## CdB4As4Se (space group R3m, No. 160), H(i) defect
an ML model of the study of a defect (r2SCAN+rVV10, against HSE06's band edges) results
remark: further charges may be stable
ΔHf of the defect at EF = E_VBM + Eg/2 in its most favorable growth limit: 1.81 eV

## gallium(III) sulfide (space group P6_1, No. 169), Ni(Ga) defect, in the growth regime where the defect forms most readily
ML-r2SCAN with HSE06 band edges results
remark: further charges may be stable
ΔHf (EF = E_VBM + Eg/2): 0.62 eV

## Ag2ZnGa2S5 (space group Cm), interstitial In
an ML model of the study of a defect (r2SCAN, against HSE06's band edges) results
remark: further charges may be stable
ΔHf of the defect at EF = E_VBM + Eg/2 in its most favorable growth limit: 2.74 eV

## magnesium formate dihydrate (space group Pbca, No. 61), B(i) defect
an ML model of the study of a defect (r2SCAN, against HSE06's band edges) results
remark: further charges may be stable
ΔHf of the defect at EF = E_VBM + Eg/2 in its most favorable growth limit: 5.07 eV

## gallium aluminum antimonide GaAlSb2 (space group P-4m2, No. 115), Fe(Ga) defect, in the growth regime where the defect forms most readily
ML-r2SCAN+rVV10 with HSE06 band edges results
remark: further charges may be stable
ΔHf (EF = E_VBM + Eg/2): 1.34 eV

## Sc2Si4O11 (space group P21/c), N on O's site, in the growth that favours it most
ML-r2SCAN with HSE06 band edges results
remark: further charges may be stable
ΔHf (EF = E_VBM + Eg/2): 1.64 eV

## CsBaLaIrO6 (space group F-43m), Ga on Ir's site, in the growth that favours it most
ML-r2SCAN with HSE06 band edges results
remark: further charges may be stable
ΔHf (EF = E_VBM + Eg/2): 1.88 eV

## CaScAg4Bi3Te3Se6 (space group P-42m, No. 111), P(Te) defect, in the growth regime where the defect forms most readily
ML-r2SCAN+rVV10 with HSE06 band edges results
remark: further charges may be stable
ΔHf (EF = E_VBM + Eg/2): 0.94 eV